Estimated by a model fitted to DFT

1. diamond cubic Si in Fd-3m, nearest-neighbor pair of a Li atom at an interstitial site and N replacing a Si atom: ML-predicted HSE06 pair binding energy (N_Si(-1) + Li_i(+1) → N_Si–Li_i(0)) 1.23 eV